ML estimates for materials that may not exist (not first-principles results):

We ran ML-r²SCAN on a learned potential's paths on Te vacancy (V_Te) diffusion in NbCs2SbTe2O12 in No. 46 (ion charge: 1, path: the easiest) and found that its activation barrier for hopping is 2.55 eV.

When a Te monovacancy in Ba2SiTe2Se2 in No. 11 is calculated with ML-DD-RSH-CAM (remark: further charges may be stable), the transition level ε(+1/0) measured from the VBM is 0.87 eV.

We ran ML-r2SCAN meta-GGA on a neutral Ir monovacancy in intermetallic Sr6IrAu2 in No. 58 (Ir-rich limit) and found that its formation enthalpy is 0.70 eV.

We ran ML-r²SCAN+U on Sr2IrNi4O8 in Cmmm and found that its G is 61 GPa.

When intermetallic Zn6InCu2 in No. 123 is calculated with ML-r2SCAN meta-GGA, the ω_p is 8.17 eV.

When Hf3Ge2MoCN7 in No. 2 is calculated with ML-r2SCAN meta-GGA, the incompressibility is 176 GPa.

When F solute in Ir at 600 K is calculated with ML-r2SCAN meta-GGA, the grain boundary segregation free energy is -1.54 eV.

We ran ML-r2SCAN meta-GGA on the (10-11) surface of Y2PtSi3 in P6/mmm and found that its workfunction is 3.38 eV.